Estimated by a model fitted to DFT

## MoB(001)/CuBr(110) junction
ML-r²SCAN+rVV10 results
remark: this method failed a lab check: work of separation
work of interfacial separation: 1.4 J m⁻²

## ZrH2(101)/ScPt(111) junction
ML-r²SCAN+rVV10 results
work of interfacial separation: 2.2 J m⁻²

## PbTe(110)/LaFeO3(100) junction
ML-r²SCAN+rVV10 results
work of interfacial separation: 0.7 J m⁻²

## Fd-3m ZrMo2(110) on P6/mmm SrAg5(11-21)
ML-r²SCAN+rVV10 results
work of interfacial separation: 2.6 J m⁻²